Surrogate-model predictions

bcc Na (100)/trigonal Ta₂C (0001) by ML-estimated r2SCAN+rVV10 => interface separation energy 1.33 J/m²
cubic Ni₃Ge (111)/cubic Rb₂Se (111) by ML-estimated r2SCAN+rVV10 (remark: this method failed a lab check: work of separation) => interface separation energy 0.45 J/m²
orthorhombic NiSi (001)/cubic ErSb (100) by ML-estimated r2SCAN+rVV10 => interface separation energy 1.62 J/m²
monoclinic TaAs₂ (201̄)/antifluorite Rh₂P (111) by ML-estimated r2SCAN+rVV10 => interface separation energy 2.25 J/m²